{"compound": "MgCeMnWO6", "space_group": "P2", "method": "ML-r2SCAN+U", "hole effective mass mh* [m_0]": 19.6}
{"compound": "Cs2TlIn3P6S21", "space_group": "Pnnm", "method": "ML-DFT-r2SCAN", "hole effective mass mh* [m_0]": 4.9}
{"compound": "triclinic NbAgGe₂Te₄Se₂", "space_group": "P1̄", "method": "ML-r2SCAN+rVV10", "hole effective mass mh* [m_0]": 0.84}
{"compound": "orthorhombic CaCo₂Mn₂O₈", "space_group": "Imm2", "method": "ML-r2SCAN+U", "hole effective mass mh* [m_0]": 5.0}
{"compound": "BaSr2O3", "space_group": "Immm", "method": "ML-DFT-r2SCAN", "hole effective mass mh* [m_0]": 1.17}
{"compound": "rhombohedral Cs₂SiTeSeS", "space_group": "R3m", "method": "ML-r2SCAN+rVV10", "hole effective mass mh* [m_0]": 2.03}
{"compound": "rhombohedral PuNpTlAg₃PbBr₁₄", "space_group": "R3̄", "method": "ML-r2SCAN+rVV10", "hole effective mass mh* [m_0]": 5.4}
{"compound": "K2Ti4Zn3Ni2O14", "space_group": "R3", "method": "ML-r2SCAN+U", "hole effective mass mh* [m_0]": 6.7}
{"compound": "LiAl2Te3I", "space_group": "Cm", "method": "ML-r2SCAN+rVV10", "hole effective mass mh* [m_0]": 0.86}
{"compound": "rhombohedral Na₃PO₂Se₂", "space_group": "R32", "method": "ML-DFT-r2SCAN", "hole effective mass mh* [m_0]": 3.5}
{"compound": "tetragonal Sr(BH₄)₂ (strontium borohydride)", "space_group": "P4₂/m", "method": "ML-DFT-r2SCAN", "hole effective mass mh* [m_0]": 1.94}
{"compound": "orthorhombic ordered Ba₀.₇₅Sr₀.₂₅S", "space_group": "Cmmm", "method": "ML-r2SCAN+rVV10", "hole effective mass mh* [m_0]": 0.93}
{"compound": "monoclinic RbBi₂P₅O₁₆", "space_group": "Pc", "method": "ML-DFT-r2SCAN", "hole effective mass mh* [m_0]": 7.7}
{"compound": "NaSr4Be3F15", "space_group": "Cm", "method": "ML-DFT-r2SCAN", "hole effective mass mh* [m_0]": 16.7}
{"compound": "triclinic C₁₅H₁₅MnN₄O₅", "space_group": "P1̄", "method": "ML-r2SCAN+rVV10", "hole effective mass mh* [m_0]": 20.2}
{"compound": "RbSCN", "space_group": "Pnma", "method": "ML-r2SCAN+rVV10", "hole effective mass mh* [m_0]": 3.4}
{"compound": "CsRb7Cu4Au4S8", "space_group": "C2/m", "method": "ML-r2SCAN+rVV10", "hole effective mass mh* [m_0]": 2.81}
{"compound": "Ba3NiTa2O9", "space_group": "P-3m1", "method": "ML-r2SCAN+U", "hole effective mass mh* [m_0]": 2.35}
{"compound": "Si3As2Se3", "space_group": "P2/c", "method": "ML-r2SCAN+rVV10", "hole effective mass mh* [m_0]": 0.90}
{"compound": "hexagonal Ba₅Mn₃O₁₂F", "space_group": "P6₃/m", "method": "ML-r2SCAN+U", "hole effective mass mh* [m_0]": 15.4}
{"compound": "orthorhombic Rb₂KF₃", "space_group": "Cmmm", "method": "ML-DFT-r2SCAN", "hole effective mass mh* [m_0]": 4.4}
{"compound": "C2H5Cl3O", "space_group": "Cc", "method": "ML-r2SCAN+rVV10", "hole effective mass mh* [m_0]": 12.7}
{"compound": "orthorhombic Au₃PSe₄", "space_group": "Pmn2₁", "method": "ML-HSE06 with spin-orbit coupling where it matters, averaged at 300 K, over all directions", "direction-averaged hole mass from HSE06 [m_0]": 0.63}
{"compound": "monoclinic Tl₂BiP₂S₇", "space_group": "C2/c", "method": "ML-r2SCAN+rVV10", "hole effective mass mh* [m_0]": 1.94}